Mg2ZnTe2Se in P3m1, (10-10) surface by ML-r2SCAN+rVV10 => specific surface energy 0.5 J m-2
AgBe2AlSe4 (01-12) surface in R-3m, rhombohedral by ML-r2SCAN+rVV10 => specific surface energy 0.4 J m-2
SrBaGa2 (110) surface in Pmc21, orthorhombic by ML-r²SCAN => specific surface energy 0.6 J m-2
Ta4SmO5 (110) surface in Cmc21, orthorhombic by ML-r²SCAN => specific surface energy 1.7 J m-2
Rb2B2S3 in P-62m, (0001) surface by ML-r2SCAN+rVV10 => specific surface energy 0.2 J m-2
C2TiO in Cmmm, (021) surface by ML-r²SCAN => specific surface energy 0.5 J m-2
CaAuIn (210) surface in Pnma, orthorhombic by ML-r²SCAN => specific surface energy 0.8 J m-2
BeZn2Te3 (010) surface in Cmc21, orthorhombic by ML-r2SCAN+rVV10 => specific surface energy 0.4 J m-2
LiSb2F12 (001) surface in P-1, triclinic by ML-r2SCAN+D4 => specific surface energy 0.1 J m-2
HgGeF6 (010) surface in P-1, triclinic by ML-r2SCAN+D4 => specific surface energy 0.3 J m-2
WMn4C2 (011) surface in Cmcm, orthorhombic by ML-r²SCAN => specific surface energy 2.0 J m-2
Ba4Al7InSe16 (30-1) surface in Cc, monoclinic by ML-r2SCAN+rVV10 => specific surface energy 0.6 J m-2
PdAl (221) surface in Pm-3m, cubic by ML-r²SCAN => specific surface energy 1.6 J m-2
BaZn15Be16Te32 in I-4m2, (111) surface by ML-r²SCAN => specific surface energy 0.4 J m-2
Bi3AsS6 (12-2) surface in P21/m, monoclinic by ML-r2SCAN+rVV10 => specific surface energy 0.3 J m-2
CaAl2Si6O16 (010) surface in P1, triclinic by ML-r²SCAN => specific surface energy 1.2 J m-2